# ML estimates for real and hypothetical materials

Crystal	Symmetry	Case	Functional	Result
Ni7Sr2	R-3m	(01-15)-oriented surface	ML-RPBE	ΔE_H (RPBE) -0.68 eV
As20GaIn3K3Na9	Pbcm	(010)-oriented surface	ML-RPBE	ΔE_N (RPBE) 1.62 eV
La7S10	P-1	(1-14) surface	ML-RPBE	ΔE_H (RPBE) -0.11 eV
O4Sn2W	Pnc2	(110)-oriented surface	ML-r2SCAN	E_ads(H) from r2SCAN -0.26 eV
AsPt8Si2	C2/m	(11-2)-oriented surface	ML-RPBE	ΔE_H (RPBE) -0.35 eV
BNSc3	Cmcm	(130)-oriented surface	ML-RPBE	ΔE_O (RPBE) -3.35 eV
ErMo2Sn4	I4/mmm	(110)-oriented surface	ML-RPBE	ΔE_S (RPBE) -1.88 eV
Ir3Mg14Sn2Y2	Cm	(11-3)-oriented surface	an ML model of the study of adsorption in HSE06+D4 (starting from r²SCAN's structures)	adsorption energy E_ads of CO calculated using HSE06 with the D4 dispersion correction -1.88 eV
calcium zirconate	Pnma	(100)-oriented surface	an ML model of the study of adsorption in HSE06 (starting from r²SCAN's structures)	E_ads of H2O (HSE06) -0.87 eV
tricobalt tetrasulfide	Cmmm	(010)-oriented surface	an ML model of the study of adsorption in HSE06 (starting from r²SCAN's structures)	E_ads of OH (HSE06) 1.03 eV
Ir3MnS8	Immm	(001)-oriented surface	ML-BEEF-vdW, on RPBE's structures	E_ads of CO (BEEF-vdW) -1.09 eV
B2Co5FeIrMg2Zn4	P4/mbm	(110)-oriented surface	an ML model of the study of adsorption in HSE06 (starting from r²SCAN's structures)	E_ads of CO (HSE06) -2.14 eV
HfSeTa	P4/nmm	(100)-oriented surface	ML-RPBE	energy of adsorption of OH (GGA-RPBE) -1.84 eV
NiSi4P3	R3m	(11-20) surface	ML-RPBE	ΔE_N (RPBE) 0.16 eV
AgBi2Ca	P4/mmm	(103)-oriented surface	ML-RPBE	ΔE_H (RPBE) 0.41 eV
Heusler Fe2SiV	-	(110)-oriented surface	ML-RPBE	energy of adsorption of CH3 (GGA-RPBE) 0.36 eV
AgAsSe4Zn2	P2_12_12	(001)-oriented surface	ML-r2SCAN	E_ads(Cl) from r2SCAN 0.12 eV
Ca2CuMg3	P6_3/mmc	(0001)-oriented surface	ML-RPBE	energy of adsorption of OH (GGA-RPBE) -1.91 eV
Al4As6MgSi	P-1	(111)-oriented surface	ML-RPBE	ΔE_O (RPBE) -0.35 eV
AlHf4In2N2	P6_3/mmc	(0001)-oriented surface	an ML model of the study of adsorption in HSE06 (starting from r²SCAN+rVV10's structures)	energy of hydrogen adsorption with the Heyd–Scuseria–Ernzerhof (HSE06) functional -0.24 eV
LaTcGe	P4/nmm	(001) surface	ML-RPBE	ΔE_H (RPBE) -0.08 eV
Al2Sn5Sr5	C2/m	(001)-oriented surface	ML-RPBE	ΔE_O (RPBE) -1.24 eV
BMn6P3	Amm2	(013)-oriented surface	ML-RPBE	energy of adsorption of CO (GGA-RPBE) -1.48 eV
silver copper sulfide	Cmcm	(130)-oriented surface	an ML model of the study of adsorption in HSE06+D4 (starting from r²SCAN's structures)	HSE06+D4 adsorption energy of hydrogen 1.02 eV
Ge3Mg5Sr	Cmcm	(130)-oriented surface	ML-RPBE	ΔE_N (RPBE) 0.08 eV
Hf3MnNi12	P4/mmm	(100)-oriented surface	ML-RPBE	ΔE_O (RPBE) -1.11 eV
ScZr2B3	P-3m1	(10-12) surface	ML-BEEF-vdW, on RPBE's structures	adsorption energy ΔE_H calculated with the BEEF-vdW functional -1.10 eV
V6GeAs	Pm-3	(201) surface	ML-r2SCAN	E_ads(H) from r2SCAN -1.18 eV
iron monophosphide	Pnma	(101)-oriented surface	ML-RPBE	ΔE_O (RPBE) 0.19 eV
CLa6O4Ti2	C2/m	(10-1)-oriented surface	ML-r2SCAN	E_ads(H) from r2SCAN -0.94 eV
SSe3W3	R-3	(10-11)-oriented surface	ML-RPBE	ΔE_H (RPBE) 0.12 eV
Cs3VSe4	I-43m	(100) surface	an ML model of the study of adsorption in HSE06+D4 (starting from r²SCAN+rVV10's structures)	HSE06+D4 adsorption energy of sulfur 0.01 eV